Estimates, from a fitted model

LiZr intermetallic    ML-estimated formation enthalpy    -0.01 eV/atom
Working with erbium dichloride (ErCl2) (Fm-3m)? Remember its ML-estimated energy of formation is -2.41 eV/atom.